Surrogate-model predictions

YGe3 (010) (Cmcm) on top of CuAu (001) (P4/mmm) by ML-predicted r2SCAN+rVV10 -> work of separation 2.92 J m⁻²
PdCoO2 (0001) (R-3m) on top of calcium carbonate (10-14) (R-3c) by ML-predicted r2SCAN+rVV10 (remark: this method failed a lab check: work of separation) -> work of separation 1.44 J m⁻²
lanthanum monosulfide (100) (Fm-3m) on top of cobalt (111) (Fm-3m) by ML-predicted r2SCAN+rVV10 -> work of separation 1.89 J m⁻²
nickel (110) (Fm-3m) on top of silicon (111) (Fd-3m) by ML-predicted r2SCAN+rVV10 (remark: this method failed a lab check: work of separation) -> work of separation 4.41 J m⁻²
molybdenum monocarbide (11-20) (P-6m2) on top of ZrIr3 (110) (Pm-3m) by ML-predicted r2SCAN+rVV10 -> work of separation 5.1 J m⁻²
NbRh3 (100) (Pm-3m) on top of ditantalum nitride (0001) (P-31m) by ML-predicted r2SCAN+rVV10 -> work of separation 6.34 J m⁻²
BaCu2Se2 (101) (Pnma) on top of SrMg2Bi2 (0001) (P-3m1) by ML-predicted r2SCAN+rVV10 -> work of separation 0.8 J m⁻²
P4/mmm BaNb4O6(100) on I41/amd Sn(101) by ML-predicted r2SCAN+rVV10 -> work of separation 1.59 J m⁻²
thorium monophosphide (100) (Fm-3m) on top of BaAg5 (0001) (P6/mmm) by ML-predicted r2SCAN+rVV10 -> work of separation 1.49 J m⁻²
thallium (10-10) (P63/mmc) on top of Ta6S (001) (C2/c) by ML-predicted r2SCAN+rVV10 -> work of separation 2.35 J m⁻²
yttrium monoselenide (100) (Fm-3m) on top of molybdenum diboride (10-11) (R-3m) by ML-predicted r2SCAN+rVV10 -> work of separation 2.45 J m⁻²
TaIr3 (111) (Pm-3m) on top of Sr3P2O8 (0001) (R-3m) by ML-predicted r2SCAN+rVV10 (remark: this method failed a lab check: work of separation) -> work of separation 0.98 J m⁻²
CoGa (110) (Pm-3m) on top of dimolybdenum carbide (010) (Pbcn) by ML-predicted r2SCAN+rVV10 -> work of separation 3.82 J m⁻²
Pa-3 MgTe2(100) on P4/nmm LiOH(001) by ML-predicted r2SCAN+rVV10 -> work of separation 0.2 J m⁻²
scandium diboride (10-11) (P6/mmm) on top of ruthenium diantimonide (110) (Pnnm) by ML-predicted r2SCAN+rVV10 (remark: this method failed a lab check: work of separation) -> work of separation 2.23 J m⁻²
P4/mmm CoPt(001) on R-3m NiBr2(0001) by ML-predicted r2SCAN+rVV10 (remark: this method failed a lab check: work of separation) -> work of separation 0.45 J m⁻²